# Output of a DFT surrogate for known or invented materials (not first-principles results)

When LaMg3P3 in No. 194 is calculated with ML-r²SCAN+rVV10, the c-axis hole mass mh,c is 0.76 m₀.
We ran ML-r²SCAN on PdLa2Se4 in Fdd2 and found that its c-axis hole mass mh,c is 1.90 m₀.
We ran ML-r²SCAN+U on RbLuCoO3 in P1 and found that its c-axis hole mass mh,c is 5.9 m₀.
When Pb3Zn3WO6(IO4)2 in P321 is calculated with ML-r²SCAN, the c-axis hole mass mh,c is 3.4 m₀.
When Cs4NaKAs2 in P-6m2 is calculated with ML-r²SCAN+rVV10, the c-axis hole mass mh,c is 4.3 m₀.
When YVRh2Sb2 in No. 31 is calculated with ML-r²SCAN, the c-axis hole mass mh,c is 1.20 m₀.
We ran ML-r²SCAN+rVV10 on Li3Ca2USe6 in C2/m and found that its c-axis hole mass mh,c is 10.2 m₀.
We ran ML-r²SCAN on Sr3ZnGe2O8 in No. 164 and found that its c-axis hole mass mh,c is 3.0 m₀.
When MgAlFeSiO6 in No. 146 is calculated with ML-r²SCAN, the c-axis hole mass mh,c is 8.8 m₀.
We ran ML-r²SCAN on BaSmSc2AlCu2O9 in No. 51 and found that its c-axis hole mass mh,c is 3.9 m₀.
We ran ML-r²SCAN on Ba2BiIrO6 in No. 12 and found that its c-axis hole mass mh,c is 3.1 m₀.
When C5H4BrNO in No. 33 is calculated with ML-r²SCAN+rVV10, the c-axis hole mass mh,c is 4.8 m₀.